Estimates for ideal, clean interfaces

Calculations on an InSe(0001) [P6$_{3}$/mmc]/cubic Na$_{2}$Se(111) junction with estimated r2SCAN+rVV10 yield an ideal work of separation (W$_{sep}$) of 0.21 J m⁻².
With estimated r2SCAN+rVV10, we obtain for a trigonal Ni$_{2}$In$_{3}$(10$\bar{1}$0)/cubic TaN(100) junction an ideal work of separation (W$_{sep}$) of 1.9 J m⁻².
With estimated r2SCAN+rVV10, we obtain for an orthorhombic SiS$_{2}$(100)/hexagonal AlN(11$\bar{2}$0) junction an ideal work of separation (W$_{sep}$) of 0.44 J m⁻².
With estimated r2SCAN+rVV10, we obtain for Fm-3m Co2MnSi(110) on Pnma HfSi(001) an ideal work of separation (W$_{sep}$) of 3.13 J m⁻².
Calculations on a bcc Na(100)/rhombohedral GeTe(11$\bar{2}$0) junction with estimated r2SCAN+rVV10 (remark: this method failed a lab check: work of separation) yield an ideal work of separation (W$_{sep}$) of 0.91 J m⁻².
With estimated r2SCAN+rVV10, we obtain for Fddd TiGe2(111) on P-62m SrAs(10-10) (remark: this method failed a lab check: work of separation) an ideal work of separation (W$_{sep}$) of 1.48 J m⁻².
With estimated r2SCAN+rVV10, we obtain for a bcc Ra(110)/orthorhombic PdSi(101) junction an ideal work of separation (W$_{sep}$) of 1.8 J m⁻².
Calculations on I-42d CuAlS2(101) on Pnma GdScO3(001) with estimated r2SCAN+rVV10 yield an ideal work of separation (W$_{sep}$) of 1.68 J m⁻².
With estimated r2SCAN+rVV10, we obtain for a trigonal Ta$_{2}$C(0001)/trigonal La$_{2}$O$_{2}$Se(0001) junction (remark: this method failed a lab check: work of separation) an ideal work of separation (W$_{sep}$) of 1.72 J m⁻².
With estimated r2SCAN+rVV10, we obtain for an orthorhombic Cu$_{3}$Sn(001)/cubic TiRu(110) junction an ideal work of separation (W$_{sep}$) of 3.15 J m⁻².
Calculations on a β-ZrMo$_{2}$O$_{8}$(001)/tetragonal CuAlSe$_{2}$(110) junction with estimated r2SCAN+rVV10 yield an ideal work of separation (W$_{sep}$) of 0.75 J m⁻².
With estimated r2SCAN+rVV10, we obtain for a hexagonal Ru(0001)/rhombohedral RbTmO$_{2}$(0001) junction (remark: this method failed a lab check: work of separation) an ideal work of separation (W$_{sep}$) of 0.46 J m⁻².